Machine-learning estimates, not calculations

When a Ga (010) coating on B-terminated TiB2 (0001) (aluminium diboride structure) is calculated with ML-estimated r2SCAN+rVV10 (remark: this method has passed no lab check, and failed one on pairs that react), the interface separation energy is 3.02 J m⁻². We ran ML-estimated r2SCAN+rVV10 on a film of LaPt2 (111) on AlInN2 (010) [wurtzite (10-10)] (remark: this method failed a lab check: work of separation) and found that its work of separation per unit area is 2.93 J m⁻². When a Pt (111) coating on IrO2 (101) (rutile structure) is calculated with ML-estimated r2SCAN+rVV10 (remark: this method has passed no lab check, and failed one on pairs that react), the interface separation energy is 2.15 J m⁻². We ran ML-estimated r2SCAN+rVV10 on Im-3m Nb(110) on P63mc BeO(11-20) (remark: this method failed a lab check: work of separation) and found that its work of separation per unit area is 1.28 J m⁻².